Throughout this document, values are a machine-learned model's estimates of what the named functional would produce, not calculations or measurements. Some random noise has been added.

Checked the ML-estimated HSE06 defect-pair binding energy (all species neutral, positive for attraction) for the nearest-neighbour configuration of a single Hf interstitial and Se on the Ge sublattice in germanium and got 1.61 eV.
Next is an interstitial Ag atom sitting between the Pd film and the Si(110) surface (remark: an idealized interface), where ML-estimated r2SCAN puts the interface segregation energy (lowest-energy interface site minus semiconductor bulk site) at -2.43 eV.
The ML-estimated HSE06 data give the binding energy (cost of moving the two defects far apart, all species neutral) for the O-on-Ge substitution directly beside Na substituting for Ge in germanium as 2.8 eV.
Modelling baddeleyite-type HfO2(001) covered first with 10.1 atoms/nm² of S and then with Ru(0001) (remark: this method failed a lab check: a work of adhesion's change between two substrates) with ML-estimated r2SCAN+rVV10, one finds that the relaxed work of separation (impurity left on the energetically preferred surface) is 0.36 J/m².
